crystal & functional & remark & n-type Schottky barrier [eV] \\
\hline
P4/mmm TiAlN2(001) [rock salt (100)] deposited on C2/m MnPS3(001) & ML-r²SCAN+rVV10 with HSE06 band edges & this method failed a lab check & 0.78 \\
Pm-3m FeNi3(100) deposited on I4_1/a SrWO4(001) & ML-r²SCAN+rVV10 with HSE06 band edges & this method failed a lab check & 1.32 \\
Fd-3m LuRh2(111) deposited on P2_1/c La2SiO5(100), coincidence cell 2 & ML-r²SCAN+rVV10 with HSE06 band edges & this method failed a lab check & 1.79 \\
P6/mmm ThNi2(0001) deposited on P4_2/mnm ZnF2(101) & ML-r²SCAN+rVV10 with HSE06 band edges & this method failed a lab check & 1.24 \\
Pnma TiSi(001) on Fm-3m Cs2ZrCl6(111) & ML-r²SCAN+rVV10 with HSE06 band edges & this method failed a lab check & 0.59 \\
Fm-3m Co2MnSi(110) deposited on Fm-3m SrF2(111) & ML-r²SCAN+rVV10 with HSE06 band edges & this method failed a lab check & 3.21 \\
Immm V3B4(112) deposited on P2_1/c SrNb2O6(010) & ML-r²SCAN+rVV10 with HSE06 band edges & this method failed a lab check & 0.51 \\
P-6m2 MoC(10-10) deposited on P4_2/nmc ZrO2(001) & ML-r²SCAN+rVV10 with HSE06 band edges & this method failed a lab check & 1.68 \\
I4_1/amd Sn(110) deposited on Cmce KO(111) & ML-r²SCAN+rVV10 with HSE06 band edges & this method failed a lab check & 3.29 \\
Pm-3m TaIr3(100) deposited on Fm-3m MgO(100) & ML-r²SCAN+rVV10 with HSE06 band edges & this method failed a lab check & 2.87 \\
Pnma SrRuO3(100) deposited on I4/mmm Ca2ZnN2(110), coincidence cell 2 & ML-r²SCAN+rVV10 with HSE06 band edges & this method failed a lab check & 0.77 \\
P63/mmc Ti(10-10) on Fm-3m LiF(100) & ML-r²SCAN+rVV10 with HSE06 band edges & this method failed a lab check & 4.31 \\
I4/mcm CuAl2(110) on P-3m1 HfS2(0001) & ML-r²SCAN+rVV10 with HSE06 band edges & this method failed a lab check & 0.23 \\
Pnma Nb2C(201) deposited on Fm-3m MgO(100) & ML-r²SCAN+rVV10 with HSE06 band edges & this method failed a lab check & 2.61 \\
Fm-3m Ir(100) deposited on Pnma GeSe(100) & ML-r²SCAN+rVV10 with HSE06 band edges & this method failed a lab check & 0.45 \\
Pm-3n W(100) deposited on P-4m2 InGaSb2(100) [zincblende (110)] & ML-r²SCAN+rVV10 with HSE06 band edges & this method failed a lab check & -0.04 \\